Surrogate-model predictions

We ran estimated r2SCAN+rVV10 on HfGeO4(001) on top of SiO2(100) (P4_12_12) and found that its separation work is 2.3 J/m2.